tetragonal zinc gold aluminum telluride (ZnAuAl$_{2}$Te$_{4}$) (space group I-4, no. 82); ML-r²SCAN+rVV10 and r²SCAN; size of hydrostatic d: 0.00 pC/N
trigonal KNiITe$_{6}$ (space group P312, no. 149); ML-r2SCAN; size of hydrostatic d: 1.25 pC/N
monoclinic KBPO$_{4}$F (space group Cc, no. 9); ML-r2SCAN; size of hydrostatic d: 3.06 pC/N
hexagonal Ba$_{3}$InRuNbO$_{9}$ (space group P6$_{3}$mc, no. 186); ML-r²SCAN and HSE06; size of hydrostatic d: 1.53 pC/N
hexagonal Sm$_{3}$AlIn$_{6}$Te$_{9}$S$_{6}$ (space group P6$_{3}$mc, no. 186); ML-r²SCAN+rVV10 and r²SCAN; size of hydrostatic d: 2.08 pC/N
tetragonal niobium cobalt gallium antimonide (Nb$_{2}$Co$_{2}$GaSb) (space group I-42d, no. 122); ML-r2SCAN; size of hydrostatic d: 0.01 pC/N
trigonal magnesium indium hafnium fluoride (MgInHfF$_{6}$) (space group P312, no. 149); ML-r2SCAN; size of hydrostatic d: 0.46 pC/N
tetragonal silver magnesium tin telluride (Ag$_{2}$MgSnTe$_{4}$) (space group I-42m, no. 121); ML-r²SCAN+rVV10 and r²SCAN; size of hydrostatic d: 0.00 pC/N
tetragonal GaCrSbO$_{6}$ (space group P4$_{2}$nm, no. 102); ML-r²SCAN and HSE06; size of hydrostatic d: 0.21 pC/N
hexagonal Sr$_{3}$Ca$_{3}$Si$_{4}$P$_{2}$ (space group P-62m, no. 189); ML-r²SCAN+rVV10 and r²SCAN; size of hydrostatic d: 0.16 pC/N
Sn4OF6 (space group P212121); ML-r2SCAN; size of hydrostatic d: 0.01 pC/N
monoclinic gallium aluminum arsenide (GaAl$_{2}$As$_{3}$) (space group Cc, no. 9); ML-r²SCAN+rVV10 and r²SCAN; size of hydrostatic d: 0.07 pC/N
orthorhombic SrCaCdBiAs (space group Cmc2$_{1}$, no. 36); ML-r²SCAN+rVV10 and r²SCAN; size of hydrostatic d: 2.51 pC/N
orthorhombic cesium molybdenum technetium oxide (CsMoTcO$_{7}$) (space group Pma2, no. 28); ML-r²SCAN+U+rVV10 and HSE06; size of hydrostatic d: 5.10 pC/N
C3H5BrO2SCa (space group P212121); ML-r²SCAN+rVV10 and r²SCAN; size of hydrostatic d: 0.04 pC/N
tetragonal Be$_{2}$GeO$_{4}$ (space group P4$_{1}$22, no. 91); ML-r2SCAN; size of hydrostatic d: 0.00 pC/N